Task: estimate the ML-r2SCAN with HSE06 band edges result for Te on Sb's site in Na3HoSb2 [P-3m1] (in the growth that favours it most) (remark: further charges may be stable).
Answer: E_f(q = 0, EF = E_VBM) 0.46 eV

Task: estimate the ML-r2SCAN+rVV10 with HSE06 band edges result for a vacant tellurium site (Va(Te)) in Li₄Be₃Cd₅Te₁₀ [No. 148] (in the growth that favours it most) (remark: further charges may be stable).
Answer: E_f(q = 0, EF = E_VBM) 1.62 eV

Task: estimate the ML-r2SCAN+rVV10 with HSE06 band edges result for an aluminum-on-indium antisite defect (Al(In)) in In₂AlSb₃ [No. 119] (in the growth that favours it most) (remark: further charges may be stable).
Answer: E_f(q = 0, EF = E_VBM) 0.01 eV

Q: What does ML-r2SCAN+rVV10 with HSE06 band edges give for a fluorine dopant on a selenium site (F(Se)) in ordered CuAlSe₁.₅S₀.₅ [No. 5] (in the growth that favours it most) (remark: further charges may be stable)?
A: The E_f(q = 0, EF = E_VBM) is 2.90 eV.

Task: estimate the ML-r2SCAN+rVV10 with HSE06 band edges result for O on Mo's site in MoO2 [P63/mmc] (in the growth that favours it most) (remark: further charges may be stable).
Answer: E_f(q = 0, EF = E_VBM) 5.87 eV

Q: What does ML-r2SCAN+rVV10 with HSE06 band edges give for a tellurium-on-tungsten antisite defect (Te(W)) in WTe₂ (tungsten ditelluride) [No. 194] (in the growth that favours it most) (remark: further charges may be stable)?
A: The E_f(q = 0, EF = E_VBM) is 3.07 eV.

Task: estimate the ML-r2SCAN+rVV10 with HSE06 band edges result for a manganese-on-selenium antisite defect (Mn(Se)) in MnSe (manganese selenide) [No. 129] (in the growth that favours it most) (remark: further charges may be stable).
Answer: E_f(q = 0, EF = E_VBM) 2.55 eV

Q: What does ML-r2SCAN+rVV10 with HSE06 band edges give for an arsenic dopant on a silicon site (As(Si)) in SiSe₂ (silicon diselenide) [No. 72] (in the growth that favours it most) (remark: further charges may be stable)?
A: The E_f(q = 0, EF = E_VBM) is 0.99 eV.

Q: What does ML-r2SCAN with HSE06 band edges give for Cl on O's site in Ba2Nb2O7 [Cmc21] (in the growth that favours it most) (remark: further charges may be stable)?
A: The E_f(q = 0, EF = E_VBM) is 1.75 eV.

Q: What does ML-r2SCAN+rVV10 with HSE06 band edges give for an aluminum dopant on a zinc site (Al(Zn)) in ZnBeTe₂ [No. 31] (in the growth that favours it most) (remark: further charges may be stable)?
A: The E_f(q = 0, EF = E_VBM) is 1.60 eV.

Q: What does ML-r2SCAN with HSE06 band edges give for a lithium dopant on a magnesium site (Li(Mg)) in wurtzite-stannite Cu₂MgSiS₄ (in the growth that favours it most) (remark: further charges may be stable)?
A: The E_f(q = 0, EF = E_VBM) is 0.85 eV.

Task: estimate the ML-r2SCAN+rVV10 with HSE06 band edges result for a gallium-on-zinc antisite defect (Ga(Zn)) in AgZnGaSe₃ [No. 8] (in the growth that favours it most) (remark: further charges may be stable).
Answer: E_f(q = 0, EF = E_VBM) 0.78 eV

Task: estimate the ML-r2SCAN with HSE06 band edges result for F on S's site in Ge3Ir2S3 [R-3] (in the growth that favours it most) (remark: further charges may be stable).
Answer: E_f(q = 0, EF = E_VBM) 2.18 eV

Task: estimate the ML-r2SCAN+rVV10 with HSE06 band edges result for a lanthanum dopant on a barium site (La(Ba)) in BaTe (barium telluride) [No. 225] (in the growth that favours it most) (remark: further charges may be stable).
Answer: E_f(q = 0, EF = E_VBM) 0.34 eV

Q: What does ML-r2SCAN with HSE06 band edges give for an arsenic dopant on a silicon site (As(Si)) in Mg₂ThSi₈O₂₀ [No. 97] (in the growth that favours it most) (remark: further charges may be stable)?
A: The E_f(q = 0, EF = E_VBM) is 2.27 eV.

Q: What does ML-r2SCAN+rVV10 with HSE06 band edges give for Cd on Ag's site in Ag2HgSnTe3S [Cm] (in the growth that favours it most) (remark: further charges may be stable)?
A: The E_f(q = 0, EF = E_VBM) is 0.57 eV.

Task: estimate the ML-r2SCAN+rVV10 with HSE06 band edges result for Sb on Te's site in CdGaSbTe [R3m] (in the growth that favours it most) (remark: further charges may be stable).
Answer: E_f(q = 0, EF = E_VBM) 0.74 eV

Q: What does ML-r2SCAN with HSE06 band edges give for hydrogen in an interstitial position (Hᵢ) in CdGeN₂ (cadmium germanium nitride) [No. 33] (in the growth that favours it most) (remark: further charges may be stable)?
A: The E_f(q = 0, EF = E_VBM) is 1.54 eV.

Task: estimate the ML-r2SCAN with HSE06 band edges result for I on Se's site in PtGeSe [Pca21] (in the growth that favours it most) (remark: further charges may be stable).
Answer: E_f(q = 0, EF = E_VBM) 2.03 eV

Task: estimate the ML-r2SCAN+rVV10 with HSE06 band edges result for Ag on Eu's site in EuYAgSe3 [Cmcm] (in the growth that favours it most) (remark: further charges may be stable).
Answer: E_f(q = 0, EF = E_VBM) 1.27 eV

Task: estimate the ML-r2SCAN+rVV10 with HSE06 band edges result for F on S's site in ZrSnS3 [Pnma] (in the growth that favours it most) (remark: further charges may be stable).
Answer: E_f(q = 0, EF = E_VBM) 1.17 eV

Task: estimate the ML-r2SCAN with HSE06 band edges result for Mo on Nb's site in Nb2Pd3Se8 [Pbam] (in the growth that favours it most) (remark: further charges may be stable).
Answer: E_f(q = 0, EF = E_VBM) 0.54 eV

Task: estimate the ML-r2SCAN with HSE06 band edges result for a sulfur-on-magnesium antisite defect (S(Mg)) in ordered MgSe₀.₈S₀.₂ [No. 166] (in the growth that favours it most) (remark: further charges may be stable).
Answer: E_f(q = 0, EF = E_VBM) 2.11 eV

Q: What does ML-r2SCAN+rVV10 with HSE06 band edges give for a chlorine dopant on a tellurium site (Cl(Te)) in MgTe₂ (magnesium ditelluride) [No. 205] (in the growth that favours it most) (remark: further charges may be stable)?
A: The E_f(q = 0, EF = E_VBM) is 1.44 eV.

Q: What does ML-r2SCAN with HSE06 band edges give for interstitial Pt in SrO [Fm-3m] (in the growth that favours it most) (remark: further charges may be stable)?
A: The E_f(q = 0, EF = E_VBM) is 5.63 eV.

Q: What does ML-r2SCAN with HSE06 band edges give for a vacant antimony site (Va(Sb)) in Li₃Mg₂SbO₆ [No. 12] (in the growth that favours it most) (remark: further charges may be stable)?
A: The E_f(q = 0, EF = E_VBM) is 7.24 eV.

Task: estimate the ML-r2SCAN with HSE06 band edges result for Mn on Ga's site in AgHg2GaS4 [I-42m] (in the growth that favours it most) (remark: further charges may be stable).
Answer: E_f(q = 0, EF = E_VBM) 0.45 eV

Q: What does ML-r2SCAN+rVV10 with HSE06 band edges give for a cobalt dopant on a gallium site (Co(Ga)) in AgGa₂SbSe₂ [No. 119] (in the growth that favours it most) (remark: further charges may be stable)?
A: The E_f(q = 0, EF = E_VBM) is 1.43 eV.

Task: estimate the ML-r2SCAN with HSE06 band edges result for a titanium dopant on an aluminum site (Ti(Al)) in ordered Ga₀.₂Al₀.₈P [No. 44] (in the growth that favours it most) (remark: further charges may be stable).
Answer: E_f(q = 0, EF = E_VBM) 1.95 eV

Task: estimate the ML-r2SCAN with HSE06 band edges result for a fluorine dopant on a sulfur site (F(S)) in FeAsS (iron arsenic sulfide) [No. 14] (in the growth that favours it most) (remark: further charges may be stable).
Answer: E_f(q = 0, EF = E_VBM) 2.36 eV

Task: estimate the ML-r2SCAN+rVV10 with HSE06 band edges result for a phosphorus dopant on a sulfur site (P(S)) in Ba₂TiS₄ [No. 62] (in the growth that favours it most) (remark: further charges may be stable).
Answer: E_f(q = 0, EF = E_VBM) 1.99 eV

Task: estimate the ML-r2SCAN+rVV10 with HSE06 band edges result for a vacant calcium site (Va(Ca)) in ordered CaTe₀.₅Se₀.₅ [No. 122] (in the growth that favours it most) (remark: further charges may be stable).
Answer: E_f(q = 0, EF = E_VBM) 2.37 eV